Learned estimates of DFT results:

Within ML-HSE06, on the structure from r²SCAN+U, Li₆Hf₃CrGe₂O₁₂ (No. 6) is found to have an electronic part of the relative permittivity (εel) of 3.97. The F vacancy in L-Mg₂NF was studied in ML-DD-RSH-CAM (remark: further charges may be stable), where its transition level ε(0/-) measured from the VBM equals 3.90 eV. Within ML-r2SCAN, the Tl impurity in HCP Co at T = 800 K is found to have a segregation free energy at grain boundaries (ΔF_seg) of -0.81 eV. Within ML-r²SCAN+rVV10, amorphous P91H9 at 2.312 g/cm³ (remark: a learned potential made the glass) is found to have a Young's modulus E of 66 GPa. Within ML-r2SCAN, WIr₈Hg (No. 139) is found to have a bulk modulus B0 of 231 GPa. Within ML-HSE06 + spin-orbit coupling, the Al₀.₉₃₇₅Ga₀.₀₆₂₅As/Al₀.₈₇₅Ga₀.₁₂₅As heterojunction, coherently strained to (001)-oriented GaAs (remark: this method failed a lab check) is found to have a ΔEc (Al₀.₈₇₅Ga₀.₁₂₅As relative to Al₀.₉₃₇₅Ga₀.₀₆₂₅As) of 0.03 eV. CuAu₂O₄ (No. 88) was studied in ML-r²SCAN+U+rVV10, where its modulus of elasticity in shear equals 48.1 GPa. Within ML-r²SCAN+U and HSE06, NbV₃O₁₀ (No. 85) is found to have an electronic part of the relative permittivity (εel) of 5.27. The (101) surface of Pt5Se4 (P21/c) was studied in ML-RPBE, where its adsorption energy of atomic hydrogen at the GGA-RPBE level equals 0.00 eV. Mg₂Fe₂CuRuO₆ (No. 15) (at 300 kelvin) was studied in ML-r²SCAN+U, where its lattice contribution to thermal conductivity in the isotopically pure limit equals 13.3 W m⁻¹ K⁻¹. Within ML-r2SCAN, BaSrCa2Te2O2 (P21) is found to have a predicted bandgap energy of 2.60 eV. Within ML-r²SCAN+rVV10 with HSE06 band edges, the Zr(0001)–ZrO₂(100) (polar orthorhombic hafnia type) interface is found to have an n-type Schottky barrier of 1.07 eV. Within ML-r²SCAN+rVV10, PMgOx glass (P:Mg = 91:9) (remark: a learned potential made the glass) is found to have a density (d) of 2.55 g/cm3. Within ML-HSE06 + spin-orbit coupling, In0.125Ga0.875As0.8125P0.1875/GaAs0.5625Sb0.4375 on Ge(110) (remark: this method failed a lab check) is found to have a ΔEc (GaAs₀.₅₆₂₅Sb₀.₄₃₇₅ relative to In₀.₁₂₅Ga₀.₈₇₅As₀.₈₁₂₅P₀.₁₈₇₅) of 0.08 eV. KNaScInO₄ (No. 160) was studied in ML-r²SCAN0 (remark: without LO-TO splitting), where its ω_max(Γ) equals 601 cm^-1. ZrAl₂In₅Sn₂(112̄0) (No. 143) was studied in ML-r2SCAN, where its E_ads(O) from r2SCAN equals -1.46 eV. Within ML-r²SCAN with HSE06 band edges, a Ta₂AlC/InGaAs₂(110) Schottky junction (remark: this method failed a lab check) is found to have an n-type Schottky barrier of -0.33 eV. Within ML-r²SCAN+U, CoTcO4Cl (P-1) is found to have a bulk modulus B0 of 34.7 GPa. Within ML-r²SCAN+rVV10, Li₂₄P₆SO₂(100) (No. 44) is found to have a valence band maximum below the vacuum level of 3.28 eV. Within ML-r2SCAN, the (001) surface of Y₂S(CN₂) (No. 56) (from the bulk band edges) is found to have a valence band maximum below the vacuum level of 5.87 eV. Ba₆IrTi (No. 148) was studied in ML-r2SCAN, where its modulus of elasticity in shear equals 6.2 GPa. Within an ML model of a dielectric-dependent hybrid + spin-orbit coupling, the AgNbO₃/KTa₀.₅Nb₀.₅O₃ heterojunction, coherently strained to (001)-oriented Ba₀.₅Pb₀.₅TiO₃ (remark: this method failed a lab check) is found to have a ΔEc (KTa₀.₅Nb₀.₅O₃ relative to AgNbO₃) of 0.26 eV. PbSc₂SiO₆ (No. 146) was studied in ML-r2SCAN (remark: without LO-TO splitting), where its ω_max(Γ) equals 768 cm^-1. Within ML-r²SCAN with HSE06's shift, Ti₀.₅Al₀.₅Ox glass (remark: a learned potential made the glass; this method failed a lab check) is found to have a predicted Tauc band gap of 4.18 eV. C₂H₆KN₄O₄P (No. 43) was studied in ML-r²SCAN+rVV10, where its hole eff. mass equals 15.5 m_e. Within ML-r2SCAN, LaAl₂CoAg (No. 123) is found to have a modulus of elasticity in shear of 45.0 GPa. the Cd₀.₄₃₇₅Mg₀.₅₆₂₅S₀.₄₃₇₅Te₀.₅₆₂₅/Hg₀.₅₆₂₅Mg₀.₄₃₇₅Te heterojunction, coherently strained to (001)-oriented CdTe was studied in ML-HSE06 + spin-orbit coupling (remark: this method failed a lab check), where its ΔEv (Cd₀.₄₃₇₅Mg₀.₅₆₂₅S₀.₄₃₇₅Te₀.₅₆₂₅ relative to Hg₀.₅₆₂₅Mg₀.₄₃₇₅Te) equals -0.41 eV. Nb₃Zr(310) (No. 223) was studied in ML-r2SCAN, where its work function Φ equals 3.76 eV. Within ML-r²SCAN+rVV10, Sr₃Pd₂Sb₃ (No. 63) is found to have a formation enthalpy of -1.02 eV/atom. EuPt₂Al₂ (No. 129) was studied in ML-r2SCAN, where its predicted bandgap energy equals 0.00 eV. Within ML-HSE06, InN(110) (No. 225) (from the bulk band edges) is found to have a valence band maximum below the vacuum level of 5.36 eV. Within ML-HSE06 + spin-orbit coupling, the Zn₀.₁₈₇₅Cd₀.₈₁₂₅Se/Zn₀.₃₇₅Mg₀.₆₂₅Se₀.₈₇₅Te₀.₁₂₅ heterojunction, coherently strained to (001)-oriented ZnSe (remark: this method failed a lab check) is found to have a ΔEc (Zn₀.₃₇₅Mg₀.₆₂₅Se₀.₈₇₅Te₀.₁₂₅ relative to Zn₀.₁₈₇₅Cd₀.₈₁₂₅Se) of 0.97 eV.